Neural-network predictions for known or invented materials:

ML-r2SCAN+U run on Cs16PbTi15O40 (Cm) finished: predicted bandgap = 3.15 eV
ML-r2SCAN+U, with HSE06's ε∞ run on Cu3TiO4 (P2/m) finished: static dielectric constant ε0 = 27.7